These calculated values have been blurred a little, so none is exact

polar orthorhombic HfO2, Al on Hf's site next to Si on Hf's site; approximate HSE06; binding energy (attraction positive) for Al_Hf(-1) + Si_Hf(-2) → Al_Hf–Si_Hf(-3): 0.11 eV